Surrogate-model predictions

| formula | case | method | reaction energy gain for As_Hf(-3) + Li_i(+1) → As_Hf–Li_i(-2) [eV] |
|---|---|---|---|
| monoclinic HfO2 | As on Hf's site next to interstitial Li | ML-predicted HSE06 | 1.62 |